an ML model of a dielectric-dependent hybrid + spin-orbit coupling gives a β-AlGaO3/β-(Al0.75In0.25)2O3 heterostructure on a (010) β-Ga2O3 substrate (remark: this method failed a lab check) a hole barrier from the first layer into the second of 0.24 eV.

an ML model of a dielectric-dependent hybrid + spin-orbit coupling predicts that β-Al0.25In0.25Ga1.5O3/β-Al1.25Ga0.75O3 on β-Al1.25In0.25Ga0.5O3(−201) (remark: this method failed a lab check) has a hole barrier from the first layer into the second of 0.45 eV.

an ML model of a dielectric-dependent hybrid + spin-orbit coupling gives PbHfO3/Ba0.5Pb0.5SnO3 on Ba0.5Pb0.5Hf0.25Sn0.75O3(001) (remark: this method failed a lab check) a hole barrier from the first layer into the second of 0.85 eV.

an ML model of a dielectric-dependent hybrid + spin-orbit coupling gives a β-Al1.25In0.25Ga0.5O3/β-(Al0.625Ga0.375)2O3 heterostructure on a (010) β-In0.25Ga1.75O3 substrate (remark: this method failed a lab check) a hole barrier from the first layer into the second of -0.08 eV.

an ML model of a dielectric-dependent hybrid + spin-orbit coupling gives a LaScO3/LaSc0.25In0.75O3 heterostructure on a (001) KNb0.5Sb0.5O3 substrate (remark: this method failed a lab check) a hole barrier from the first layer into the second of -0.11 eV.

an ML model of a dielectric-dependent hybrid + spin-orbit coupling gives a PbZrO3/CaHfO3 heterostructure on a (001) BaSn0.5Ge0.5O3 substrate (remark: this method failed a lab check) a hole barrier from the first layer into the second of 1.18 eV.

an ML model of a dielectric-dependent hybrid + spin-orbit coupling predicts that AgNbO3/KTaO3 on KNb0.75Sb0.25O3(001) (remark: this method failed a lab check) has a hole barrier from the first layer into the second of 0.83 eV.

an ML model of a dielectric-dependent hybrid + spin-orbit coupling predicts that a β-(Al0.125Ga0.875)2O3/β-Al0.5In0.5GaO3 heterostructure on a (010) β-Al0.75Ga1.25O3 substrate (remark: this method failed a lab check) has a hole barrier from the first layer into the second of -0.24 eV.